ZnWMoN4 (R3m) by ML-r2SCAN -> total infrared absorption intensity 2604 km/mol
Co3Cu3PtPbO8 (No. 53) by ML-r²SCAN+U and HSE06 -> total infrared absorption intensity 8868 km/mol
CuSn3GeTe6O18 (Pbcn) by ML-r²SCAN+U and HSE06 -> total infrared absorption intensity 20612 km/mol
Y$_{7}$ScCu$_{8}$S$_{16}$ (Pnma, orthorhombic) by ML-r²SCAN+rVV10 and r²SCAN -> total infrared absorption intensity 8098 km/mol
InWO$_{3}$ (Pnma, orthorhombic) by ML-r²SCAN+U and HSE06 -> total infrared absorption intensity 5095 km/mol
BeNiPt$_{2}$O$_{6}$ (Cmmm, orthorhombic) by ML-r²SCAN+U -> total infrared absorption intensity 4815 km/mol
CaSiN$_{2}$ (Cmce, orthorhombic) by ML-r2SCAN -> total infrared absorption intensity 4451 km/mol
Na$_{4}$K$_{2}$CuSi$_{2}$O$_{8}$ (P$\bar{1}$, triclinic) by ML-r²SCAN and HSE06 -> total infrared absorption intensity 6503 km/mol
CsY(SeO$_{3}$)Cl$_{2}$ (P$\bar{1}$, triclinic) by ML-r2SCAN -> total infrared absorption intensity 3413 km/mol
Li$_{3}$(SnO$_{3}$)(OH) (P2$_{1}$2$_{1}$2$_{1}$, orthorhombic) by ML-r²SCAN+rVV10 and r²SCAN -> total infrared absorption intensity 6031 km/mol
KEuIrH6 (F-43m) by ML-r2SCAN -> total infrared absorption intensity 5163 km/mol
WB$_{2}$O$_{4}$ (C2/c, monoclinic) by ML-r²SCAN+U and HSE06 -> total infrared absorption intensity 6676 km/mol
Bi$_{2}$TiO$_{5}$ (Pnma, orthorhombic) by ML-r2SCAN -> total infrared absorption intensity 10576 km/mol
C$_{7}$H$_{6}$NNaO$_{3}$S$_{2}$ (P2$_{1}$2$_{1}$2$_{1}$, orthorhombic) by ML-r²SCAN+rVV10 and r²SCAN -> total infrared absorption intensity 4597 km/mol
Cd$_{2}$SnGeP$_{4}$ (I$\bar{4}$2m, tetragonal) by ML-r2SCAN -> total infrared absorption intensity 2587 km/mol
RbGdMo$_{2}$S$_{4}$O$_{4}$ (C2/m, monoclinic) by ML-r2SCAN -> total infrared absorption intensity 7094 km/mol
Mg$_{3}$Cu$_{2}$La$_{2}$O$_{5}$S$_{2}$ (I4/mmm, tetragonal) by ML-r2SCAN -> total infrared absorption intensity 10337 km/mol
Ag$_{5}$TlH$_{8}$ (C2/m, monoclinic) by ML-r2SCAN -> total infrared absorption intensity 12578 km/mol
LaF3 (Cmcm) by ML-r2SCAN -> total infrared absorption intensity 1249 km/mol
Y$_{15}$VO$_{16}$(O$_{2}$)$_{8}$ (Cm, monoclinic) by ML-r²SCAN and HSE06 -> total infrared absorption intensity 26681 km/mol
NdRhO3 (R3m) by ML-r2SCAN -> total infrared absorption intensity 3842 km/mol
K$_{6}$NiC$_{8}$ (I4/mmm, tetragonal) by ML-r2SCAN -> total infrared absorption intensity 2121 km/mol
spinel Y$_{2}$ZnS$_{4}$ by ML-r2SCAN -> total infrared absorption intensity 3468 km/mol
ZnAl$_{2}$Br$_{8}$ (C2/m, monoclinic) by ML-r²SCAN+rVV10 and r²SCAN -> total infrared absorption intensity 1619 km/mol
Fr$_{3}$WO$_{3}$(PO$_{4}$) (C2/m, monoclinic) by ML-r2SCAN -> total infrared absorption intensity 6060 km/mol
GeTe$_{2}$ (P2$_{1}$/c, monoclinic) by ML-r²SCAN+rVV10 and r²SCAN -> total infrared absorption intensity 276 km/mol
Ba$_{3}$CaZn$_{4}$O$_{8}$ (P1, triclinic) by ML-r2SCAN -> total infrared absorption intensity 9176 km/mol
RbY(SeO$_{3}$)Br$_{2}$ (P$\bar{1}$, triclinic) by ML-r2SCAN -> total infrared absorption intensity 3233 km/mol
Fr$_{2}$CsSb$_{3}$O$_{9}$ (C2/m, monoclinic) by ML-r2SCAN -> total infrared absorption intensity 9030 km/mol
Ca$_{2}$PbO$_{4}$ (Fddd, orthorhombic) by ML-r2SCAN -> total infrared absorption intensity 4301 km/mol
LaGaZrO$_{5}$ (C2/c, monoclinic) by ML-PBEsol -> total infrared absorption intensity 8296 km/mol
Rb$_{2}$GeTeO$_{6}$ (Imma, orthorhombic) by ML-r2SCAN -> total infrared absorption intensity 6675 km/mol